Predictions of a model fitted to DFT

Compound & Functional & Remark & n-type Schottky barrier [eV] \\
\hline
PtIn₂ (110)/Cu₂HgSiTe₄ (001) & ML-r2SCAN+rVV10 with HSE06 band edges & this method failed a lab check & 0.21 \\
Fe₃C (010)/SrSnO₃ (001), fit 2 & ML-r2SCAN+rVV10 with HSE06 band edges & this method failed a lab check & 0.05 \\
Pm-3m SmRh(100) on C2/m Zn2V2O7(110), fit 2 & ML-r2SCAN+rVV10 with HSE06 band edges & this method failed a lab check; 4f levels left out & 0.19 \\
NbP (103)/KGa₃ (112) & ML-r2SCAN+rVV10 with HSE06 band edges & this method failed a lab check & 0.38 \\